- MgMn6(PO4)6 (space group P-42m): ML-r2SCAN+U+rVV10 shear modulus 45.8 GPa